AuSn on GaN(10-10)
functional: ML-r2SCAN with HSE06 band edges
remark: this method failed a lab check
n-type barrier height: 1.02 eV

interface between Yb and GaN (000-1)
functional: ML-r2SCAN with HSE06 band edges
remark: this method failed a lab check
n-type barrier height: 0.55 eV

HfPd3 on AlGaN2(000-1)
functional: ML-r2SCAN with HSE06 band edges
remark: this method failed a lab check
n-type barrier height: 2.16 eV

interface between LaGa2 and H-terminated diamond (111)
functional: ML-r2SCAN with HSE06 band edges
remark: this method failed a lab check
n-type barrier height: 3.62 eV

ScGa3 on InP(001)
functional: ML-r2SCAN with HSE06 band edges
remark: this method failed a lab check
n-type barrier height: 0.13 eV

interface between CuSe2 and AlP (001)
functional: ML-r2SCAN with HSE06 band edges
remark: this method failed a lab check
n-type barrier height: 0.84 eV

Zr5Si3 on c-BN(110)
functional: ML-r2SCAN with HSE06 band edges
remark: this method failed a lab check
n-type barrier height: 2.92 eV

Zr3Au on CdSe(0001)
functional: ML-r2SCAN with HSE06 band edges
remark: this method failed a lab check
n-type barrier height: -0.53 eV

interface between NbRh and 6H-SiC (000-1)
functional: ML-r2SCAN with HSE06 band edges
remark: this method failed a lab check
n-type barrier height: 1.04 eV

interface between TaSn2 and N-terminated diamond (110)
functional: ML-r2SCAN with HSE06 band edges
remark: this method failed a lab check
n-type barrier height: 2.49 eV

interface between ScPd2Ga and Si (100)
functional: ML-r2SCAN with HSE06 band edges
remark: this method failed a lab check
n-type barrier height: 0.34 eV

Y2Au on InP(110)
functional: ML-r2SCAN with HSE06 band edges
remark: this method failed a lab check
n-type barrier height: 0.15 eV

interface between IrGe and AlGaN2 (10-10)
functional: ML-r2SCAN with HSE06 band edges
remark: this method failed a lab check
n-type barrier height: 1.95 eV

interface between RuGa and AlN (0001)
functional: ML-r2SCAN with HSE06 band edges
remark: this method failed a lab check
n-type barrier height: 2.44 eV

interface between Nb3Ge and 3C-SiC (110)
functional: ML-r2SCAN with HSE06 band edges
remark: this method failed a lab check
n-type barrier height: 0.43 eV

interface between ZrVSi and c-BN (110)
functional: ML-r2SCAN with HSE06 band edges
remark: this method failed a lab check
n-type barrier height: 2.97 eV

YZn12 on GaN(000-1)
functional: ML-r2SCAN with HSE06 band edges
remark: this method failed a lab check
n-type barrier height: 1.27 eV

interface between Ta2Ni and ZnO (10-10)
functional: ML-r2SCAN with HSE06 band edges
remark: this method failed a lab check
n-type barrier height: -0.25 eV

interface between PdCu3 and ZnO (10-10)
functional: ML-r2SCAN with HSE06 band edges
remark: this method failed a lab check
n-type barrier height: 0.39 eV

YS on SiGe(001)
functional: ML-r2SCAN with HSE06 band edges
remark: this method failed a lab check
n-type barrier height: 0.82 eV

interface between ZrVSi and ZnS (110)
functional: ML-r2SCAN with HSE06 band edges
remark: this method failed a lab check
n-type barrier height: 1.12 eV

interface between ScZn and BAs (001)
functional: ML-r2SCAN with HSE06 band edges
remark: this method failed a lab check
n-type barrier height: 0.95 eV

interface between HfOs and Ge (100)
functional: ML-r2SCAN with HSE06 band edges
remark: this method failed a lab check
n-type barrier height: 0.43 eV

interface between Nb5Sb4 and GaN (000-1)
functional: ML-r2SCAN with HSE06 band edges
remark: this method failed a lab check
n-type barrier height: 0.74 eV